Estimates, from a fitted model

compound | ML-estimated volume per atom [Å³]
Eu2VFeSe6, 23
La$_2$Hf$_2$S$_2$O$_5$, 17.2
Tm$_2$MgS$_4$, 24
LiHo(MoO$_4$)$_2$, 12.9
Li$_3$AlV$_{11}$Te$_6$Mo$_3$, 16.6
AsCa$_6$Cu$_{16}$, 17.0
InC$_6$SBr$_2$O$_3$, 19.6
Sb$_2$Ni$_3$Te$_2$, 19.7
Ce$_7$Cu$_8$Si$_{10}$, 18.9
FeH$_4$Ru$_2$C$_6$I$_6$O$_8$, 21
BaRuPbO$_3$F, 16.0
Y3Cu9(ONa)19Cl8, 15.2
NaSrGaF$_6$, 14.2
ZrNa$_2$PbSe$_4$, 25
ScCrO$_4$, 12.1
Na$_{12}$Co$_5$As$_6$S$_{26}$, 22